Within ML-r2SCAN, MgHfZrIn (P4/nmm, tetragonal) is found to have an interband ε2 (1 eV) of 39.8.